Crystal	Theory	Remark	Result
1L antimony telluride on a hafnium ditelluride electrode	ML-r2SCAN+rVV10 with HSE06 band edges	this method failed a lab check	n-type Schottky barrier 0.36 eV
bilayer CaC4N2H8O4	ML-r2SCAN+rVV10	this method failed a lab check	interlayer separation energy 0.418 J m⁻²
β-In0.5Ga1.5O3/β-AlIn0.5Ga0.5O3 heterostructure on β-In2O3(001)	an ML model of a dielectric-dependent hybrid with spin–orbit coupling	this method failed a lab check	conduction-band edge of the second layer above that of the first layer 0.38 eV
Sb(0001) on ReO3(110) (rhenium trioxide structure)	ML-r2SCAN+rVV10	this method failed a lab check	work of separation (WoS) 0.37 J m⁻²